| compound | symmetry | case | method | remark | result |
|---|---|---|---|---|---|
| AgF₅MgZn | C2/c | - | ML-DFT (r2SCAN) | - | n-type DOS effective mass 0.54 m_0 |
| Co₅Ni₁₅P₈Zr₄ | Immm | - | ML-DFT (r2SCAN) | - | fractional change in magnetic moment per fractional change in volume 1.98 |
| Ge3TeSe8 | P-62m | at 300 K | ML-r²SCAN+rVV10 | - | four-phonon percentage of the total scattering rate of heat-carrying phonons 11.0 |
| La₃Sn₁₂Y | P4/mmm | - | ML-DFT (r2SCAN) | - | L* 87.5 |
| K₂O₄TlV | Pmmn | - | ML-DFT (r2SCAN) | - | hole polaron binding energy 233 meV |
| C₂MgSi₂Sr₂ | P2₁/m | - | ML-DFT (r2SCAN) | - | square root of the mean-square Fermi velocity 5.35 ×10⁵ m/s |
| Co₂O₆Sr₃ | Cmce | - | ML-r²SCAN+U | - | fractional change in magnetic moment per fractional change in volume 0.14 |
| AgGe₁₆Mg₁₅O₄₈ | Cmm2 | - | ML-DFT (r2SCAN) | - | Young's modulus 272 GPa |
| Ag₄BSb₃Sr₂ | P4̄m2 | - | ML-r²SCAN+rVV10 | - | average interband ε₂ between 800 and 2500 nm 14.7 |
| Bi₃Fe₂Li₄Mg₆N₅Zr₃ | P4/mmm | - | ML-DFT (r2SCAN) | - | Debye temperature 434 K |
| In3V2Al18 | Fd-3m | - | ML-DFT (r2SCAN) | - | average elastic wave velocity vm 4.17 km s⁻¹ |
| TcGePbCl6O18 | P2/c | - | ML-DFT (r2SCAN) | - | n-type DOS effective mass 10.2 m_0 |
| Bi₂O₅Po | P2₁/c | - | ML-DFT (r2SCAN) | - | band gap Eg neglecting spin-orbit coupling (r2SCAN) 2.60 eV |
| C₂H₄LiO₅P | R3̄ | - | ML-r²SCAN+rVV10 shifted to the HSE06 gap | - | direct absorption onset at α = 10 μm⁻¹ 7.87 eV |
| BiO₅PSr | P1̄ | - | ML-DFT (r2SCAN) | - | mean longitudinal optical phonon energy 52.3 meV |
| ordered Hg₀.₇₅Mg₀.₂₅Te | I4̄2m | for T = 300 K | ML-r²SCAN+rVV10 | - | phonon frequency below which 50% of the heat is carried 17.7 cm^-1 |
| AuCoFe₆Ni | I4mm | - | ML-DFT (r2SCAN) | - | reflectivity at 633 nm 58.6 % |
| Al₄Rh₂Si₆Th₃ | Fddd | - | ML-DFT (r2SCAN) | - | atomisation energy per atom 5.41 eV atom⁻¹ |
| MgO₄Se | I4₁/amd | - | ML-DFT (r2SCAN) | - | energy separation between the two highest valence bands 0.009 eV |
| Sc2Se3 | C2/m | interstitial H, in the growth that favours it most | ML-r²SCAN with HSE06 band edges | further charges may be stable | E_form at the VBM (q = +1) 0.66 eV |
| Ba₄SbSe₂ | I4₁/amd | - | ML-r²SCAN+rVV10 | - | estimated E_gap with SO coupling 0.00 eV |
| Mg2WO3F4 | Cc | (13-3) surface | ML-DFT (r2SCAN) | - | energy of filled surface states above the top of the valence band 0.67 eV |
| Au₂F₈Zn | P2₁/c | C_Zn defect | ML-DD-RSH-CAM | further charges may be stable | (+/0) defect level below the bottom of the conduction band 2.69 eV |
| AlVO3 | Pnma | - | ML-r²SCAN+U | - | fractional change in magnetic moment per fractional change in volume 0.17 |